Surrogate-model predictions

| Compound | Method | Remark | Work of separation [J/m²] |
|---|---|---|---|
| Ti2InN (0001) (P6_3/mmc) grown on NiGe (001) (Pnma) | ML-r2SCAN+rVV10 | - | 4 |
| SnO2 (100) (P4_2/mnm) grown on Na2Se (111) (Fm-3m) | ML-r2SCAN+rVV10 | - | 0.6 |
| Fm-3m HoS(100) on Pnma Sb2Se3(100) | ML-r2SCAN+rVV10 | this method failed a lab check: work of separation | 0.9 |
| Ir3Si4 (100) (Pnma) grown on Pb (100) (Fm-3m) | ML-r2SCAN+rVV10 | - | 1.7 |
| P6/mmm NdGa2(0001) on Fd-3m LaPt2(111) | ML-r2SCAN+rVV10 | - | 2.7 |
| GeTe (111) (Fm-3m) grown on CdSe (0001)A (P6_3mc) | ML-r2SCAN+rVV10 | - | 0.5 |
| Rb2O (100) (Fm-3m) grown on Li2AgSb (110) (F-43m) | ML-r2SCAN+rVV10 | - | 0.3 |
| film of In (101) on MoN (10−11) (δ-MoN structure) | ML-r2SCAN+rVV10 | this method has passed no lab check, and failed one on pairs that react | 2.1 |
| InTe (111) (Fm-3m) grown on Ta2C (0001) (P-3m1) | ML-r2SCAN+rVV10 | - | 2.5 |
| film of Sc (0001) on NiSi2 (111) (fluorite structure) | ML-r2SCAN+rVV10 | this method has passed no lab check, and failed one on pairs that react | 3.4 |
| C2/m Pt3Si(110) on Fm-3m Co2FeAl(100) | ML-r2SCAN+rVV10 | - | 4 |
| Sr(111) on NiGe(111) (MnP structure) | ML-r2SCAN+rVV10 | this method has passed no lab check, and failed one on pairs that react | 1.9 |
| TaO2 (100) (P4_2/mnm) grown on TeO2 (101) (P4_12_12) | ML-r2SCAN+rVV10 | this method failed a lab check: work of separation | 2 |
| MnBi (10-10) (P6_3/mmc) grown on ThN (111) (Fm-3m) | ML-r2SCAN+rVV10 | - | 1.8 |
| ZrH2 (101) (I4/mmm) grown on TiB2 (0001) (P6/mmm) | ML-r2SCAN+rVV10 | - | 3.7 |
| C (0001) (P6_3/mmc) grown on PdAs2 (111) (Pa-3) | ML-r2SCAN+rVV10 | - | 0.5 |
| PdAs2 (110) (Pa-3) grown on ZrRh3 (100) (Pm-3m) | ML-r2SCAN+rVV10 | - | 3.5 |
| PrH2 (110) (Fm-3m) grown on LaGaO3 (100) (Pnma) | ML-r2SCAN+rVV10 | this method failed a lab check: work of separation | 1.7 |
| Bi2Ru2O7 (111) (Fd-3m) grown on CdF2 (111) (Fm-3m) | ML-r2SCAN+rVV10 | this method failed a lab check: work of separation | 1.4 |
| RuAl (100) (Pm-3m) grown on NbRuSb (100) (F-43m) | ML-r2SCAN+rVV10 | this method failed a lab check: work of separation | 3.8 |
| P-3m1 ThCu2P2(0001) on Ibam SiS2(100) | ML-r2SCAN+rVV10 | - | 0.3 |
| ZrTe (10-10) (P-6m2) grown on Sr2ZnN2 (001) (I4/mmm) | ML-r2SCAN+rVV10 | this method failed a lab check: work of separation | 0.7 |
| Sr3SiO5 (101) (P4/ncc) grown on Bi2Se3 (0001) (R-3m) | ML-r2SCAN+rVV10 | - | 0.6 |
| film of TiAl (101) on Y-terminated YB2 (11−21) (aluminium diboride structure) | ML-r2SCAN+rVV10 | this method has passed no lab check, and failed one on pairs that react | 1.9 |